Estimates for ideal, clean interfaces

- tetragonal SrGa$_4$(103) covered by orthorhombic PdSi(011): ML-estimated r²SCAN+rVV10 work of separation 1.9 J/m²
- Li(110)/MoSi$_2$(101): ML-estimated r²SCAN+rVV10 (remark: this method has passed no lab check, and failed one on pairs that react) work of separation 2.31 J/m²